Estimates for ideal, clean interfaces

When W(110) (Im-3m) grown on RbCaF3(110) (Pm-3m) is calculated with surrogate r2SCAN+rVV10 (remark: this method failed a lab check: work of separation), the separation work is 0.86 J/m2.
We ran surrogate r2SCAN+rVV10 on Mo3Al2C(110) (P4_132) grown on ThTe(100) (Pm-3m) and found that its separation work is 4.09 J/m2.
When C2/m TaAs2(20-1) on Fm-3m Na2Se(110) is calculated with surrogate r2SCAN+rVV10 (remark: this method failed a lab check: work of separation), the separation work is 0.7 J/m2.
When Fe(110) (Im-3m) grown on Ni3N(0001) (P6_322) is calculated with surrogate r2SCAN+rVV10, the separation work is 4.93 J/m2.
We ran surrogate r2SCAN+rVV10 on P6/mmm HfB2(10-11) on Aea2 Si2CN4(100) (remark: this method failed a lab check: work of separation) and found that its separation work is 2.11 J/m2.
When Ba3SnO(110) (Pm-3m) grown on YF3(010) (Pnma) is calculated with surrogate r2SCAN+rVV10 (remark: this method failed a lab check: work of separation), the separation work is 0.37 J/m2.
When Im-3m W(100) on P6/mmm FeSn(0001) is calculated with surrogate r2SCAN+rVV10, the separation work is 4.68 J/m2.
We ran surrogate r2SCAN+rVV10 on Ni2Si(100) with a Pt(111) overlayer (remark: this method has passed no lab check, and failed one on pairs that react) and found that its ideal work of separation (W_sep) is 3.98 J/m2.
We ran surrogate r2SCAN+rVV10 on Ta(110) on B-ended TiB2(0001) (aluminium diboride structure) (remark: this method has passed no lab check, and failed one on pairs that react) and found that its ideal work of separation (W_sep) is 7.42 J/m2.
When Ge(100) (Fd-3m) grown on SiC2N4(100) (Pn-3m) is calculated with surrogate r2SCAN+rVV10, the separation work is 1.57 J/m2.
When Cmcm NiB(010) on I4/mmm La2O2Te(103) is calculated with surrogate r2SCAN+rVV10 (remark: this method failed a lab check: work of separation), the separation work is 1.2 J/m2.
When P63/mmc Ti2GaC(0001) on Pm-3m PdCu3(111) is calculated with surrogate r2SCAN+rVV10, the separation work is 4.46 J/m2.
We ran surrogate r2SCAN+rVV10 on Fd-3m YRh2(100) on I4/mcm Ta2B(001) and found that its separation work is 4.45 J/m2.
We ran surrogate r2SCAN+rVV10 on Bi(01-12) (R-3m) grown on Pt3Ge2(100) (Pnma) and found that its separation work is 1.91 J/m2.
When ScGe2(001) (Cmcm) grown on Ir3Si4(100) (Pnma) is calculated with surrogate r2SCAN+rVV10, the separation work is 2.54 J/m2.
We ran surrogate r2SCAN+rVV10 on F-43m BP(100) on R-3m Ba2PCl(10-14) and found that its separation work is 1.84 J/m2.
When Ba2SnO4(001) (I4/mmm) grown on InSe(0001) (R3m) is calculated with surrogate r2SCAN+rVV10, the separation work is 0.31 J/m2.
We ran surrogate r2SCAN+rVV10 on Cmcm ZrSi2(021) on P4mm BaTiO3(110) (remark: this method failed a lab check: work of separation) and found that its separation work is 1.31 J/m2.
We ran surrogate r2SCAN+rVV10 on TaP(103) (I4_1md) grown on HgIn(01-12) (R-3m) and found that its separation work is 1.25 J/m2.
When Fd-3m HfW2(100) on Im-3m Nb(110) is calculated with surrogate r2SCAN+rVV10, the separation work is 4.53 J/m2.
When ZnV2O6(201) (C2/m) grown on YOF(0001) (R-3m) is calculated with surrogate r2SCAN+rVV10, the separation work is 0.61 J/m2.
We ran surrogate r2SCAN+rVV10 on NdBO3(100) (Pnma) grown on AlGaN2(100) (Pmc2_1) [wurtzite (11-20)] and found that its separation work is 1.82 J/m2.
We ran surrogate r2SCAN+rVV10 on TbZn(100) (Pm-3m) grown on CsF(100) (Fm-3m) (remark: this method failed a lab check: work of separation) and found that its separation work is 0.59 J/m2.
We ran surrogate r2SCAN+rVV10 on LaB6(111) (Pm-3m) grown on CaPdF6(11-20) (R-3) (remark: this method failed a lab check: work of separation) and found that its separation work is 2.43 J/m2.
We ran surrogate r2SCAN+rVV10 on TiAlN2(110) (P4/mmm) [rock salt (100)] grown on TaN(100) (Fm-3m) and found that its separation work is 1.49 J/m2.
When MoB2(10-14) (R-3m) grown on Ir2P(100) (Fm-3m) is calculated with surrogate r2SCAN+rVV10, the separation work is 4.88 J/m2.
We ran surrogate r2SCAN+rVV10 on IrGe(101) (Pnma) grown on SrMg(110) (Pm-3m) and found that its separation work is 2.46 J/m2.
When FeP2(010) (Pnnm) grown on Ca2Sn(001) (Pnma) is calculated with surrogate r2SCAN+rVV10, the separation work is 1.48 J/m2.
When YbSi2(10-11) (P6/mmm) grown on HoHg(110) (Pm-3m) is calculated with surrogate r2SCAN+rVV10, the separation work is 1.96 J/m2.
When Fe3Al(110) (Fm-3m) grown on V2GaC(0001) (P6_3/mmc) is calculated with surrogate r2SCAN+rVV10, the separation work is 5.19 J/m2.
We ran surrogate r2SCAN+rVV10 on LaBi(100) (Fm-3m) grown on SrSi6N8(110) (Imm2) (remark: this method failed a lab check: work of separation) and found that its separation work is 1.86 J/m2.
When W(100) (Pm-3n) grown on ZrH2(101) (I4/mmm) is calculated with surrogate r2SCAN+rVV10, the separation work is 3.57 J/m2.